Estimates for ideal, clean interfaces

SrO(110)/Zr(0001) interface | ML-r²SCAN+rVV10 (remark: this method failed a lab check: a work of adhesion's change between two substrates) | work of separation: 2.35 J m⁻²
film of AcOBr(001) [P4/nmm] on YPO$_4$(110) [I4$_1$/amd] | ML-r²SCAN+rVV10 | work of separation: 0.33 J m⁻²